Compound, Space group, System, Functional, Remark, Result
NaGaSiSe4, R-3m, -, ML-r2SCAN+rVV10, -, effective electron mass in the c direction 0.74 m₀
Ba2ZrO4 (001)/rhombohedral MoS2 (0001), -, -, ML-r2SCAN+rVV10, -, dipole potential step across the interface -0.77 eV
CsRbNa2Li12Si4O16, I4/m, -, ML-r2SCAN meta-GGA, -, largest gap in the phonon spectrum 195 cm⁻¹
TaGeAl2, I4/mmm, -, ML-r2SCAN meta-GGA, -, reflectance at 650 nm 52.1 %
TaLa2C2, Immm, -, ML-r2SCAN meta-GGA, -, ρλ product along the least favorable axis 30.9 ×10⁻¹⁶ Ω m²
PdCu2Pt2, Cmc21, -, ML-r2SCAN meta-GGA, -, imaginary dielectric function ε2 (interband only) at 2 eV 20.6
ordered MgSi0.75Ge2.25, R3m, -, ML-r2SCAN meta-GGA, -, largest gap in the phonon spectrum 18 cm⁻¹
Nd3LuCl12O36, P-1, -, ML-HSE06 hybrid DFT, 4f levels left out, predicted Eg (with SOC) 6.34 eV
La2Ir3GaGe4, P-4m2, -, ML-r2SCAN meta-GGA, -, imaginary dielectric function ε2 (interband only) at 5 eV 9.0
CaRuIr2Zn4, R-3m, -, ML-r2SCAN meta-GGA, -, reflectance at 550 nm 56.0 %
Lu12Pu6OF2, I4/mmm, -, ML-r2SCAN meta-GGA, -, vl 3.17 km/s
"film of In (110) on hexagonal MoS2 (0001), lattice match 2", -, -, ML-r2SCAN+rVV10 with HSE06 band edges, this method failed a lab check, p-type Schottky barrier 1.06 eV
RbLaZnSe3, Cmcm, T = 300 K, ML-r2SCAN+rVV10, -, lattice thermal conductivity κL for 100 nm grains 0.94 W/(m·K)
HgPuV2O8, C2/m, at 300 K, ML-r2SCAN meta-GGA, -, lattice contribution to the thermal diffusivity 0.81 mm²/s
C13H8I2ClN3O2, P-1, -, ML-HSE06 hybrid DFT, -, predicted direct band gap 2.86 eV
SrAl2S4, Cccm, T = 300 K, ML-r2SCAN meta-GGA, -, CV 1.50 MJ/(m³ K)